Surrogate-model predictions

Task: estimate the ML-predicted r²SCAN+rVV10 result for a Ti₃InN(100)/Er(0001) stack.
Answer: work of separation 2.9 J/m²

Q: What does ML-predicted r²SCAN+rVV10 give for Ce(111)/WSi₂(110) (molybdenum disilicide type) (remark: this method has passed no lab check, and failed one on pairs that react)?
A: The work of separation is 3.1 J/m².